Estimates for ideal, clean interfaces

[estimated r2SCAN+rVV10] tetragonal BaNb7O9 (001) covered by tetragonal Sr2Nb5O9 (001): work of separation = 2.56 J/m²
[estimated r2SCAN+rVV10] Im-3m V(100) on P-3m1 MgI2(0001) (remark: this method failed a lab check: work of separation): work of separation = 0.39 J/m²
[estimated r2SCAN+rVV10] orthorhombic BaI2 (101) covered by monoclinic LuTaO4 (010): work of separation = 0.35 J/m²
[estimated r2SCAN+rVV10] Os (0001) deposited on MnP-type IrSi (011) (remark: this method has passed no lab check, and failed one on pairs that react): work of separation = 4.08 J/m²